ML-r2SCAN+rVV10 predicts that melt-quenched amorphous zinc tantalum oxide (Ta/(Zn+Ta) = 0.4) (remark: a learned potential made the glass) has a formation energy of -2.38 eV/atom.
ML-r2SCAN+rVV10 predicts that melt-quenched amorphous silicon aluminum germanium oxide (Al/(Si+Al+Ge) = 0.34, Ge/(Si+Al+Ge) = 0.15) (remark: a learned potential made the glass) has a formation energy of -2.81 eV/atom.